Estimates, from a fitted model

# ML-estimated modulus of compression [GPa]; ML-estimated shear modulus [gigapascals]; ML-estimated Vickers hardness [GPa]
HoFe2O4 137 53 7.1
Sc4Nb3Sb2As3 107 62 6.1
Ag3PtAs2 103 23.7 1.71
PtCoPd 215 76 2.05
In0.92Fe0.08Sb 48.0 21.7 2.34
Mn0.94Co0.06 125 76 6.2
Ca2BaSb2 (space group P63/mmc) 30.6 19.2 2.01
DyS2 90 48.0 4.10
Ir3Ge 303 106 8.2
LuMg2 48.3 26.7 2.34
LiY3O5 118 64 7.9
LaSi12Ru4 168 101 10.2
Sr1.6Ba0.4ScF7 66 33.0 2.78
Sr2ZnAs2 48.4 29.1 3.50
Zn0.96Ag0.0075Cu0.0225Pb0.01CO3 125 49.5 4.60
GdGe4Ir6 214 85 8.5
Cs3YO3 34.3 12.2 2.06
SrLa2Co2O7 136 72 8.7
LuCuO3 148 66 9.7
Mg(GaF4)2 (space group P42nm) 65 43.8 4.59
Ta0.06BW0.94 364 216 31.2
Mo3C2 327 163 17.0
Bi2H6Rh3N3O18 49.4 21.8 2.38
Ba2TbTaO6 153 82 7.6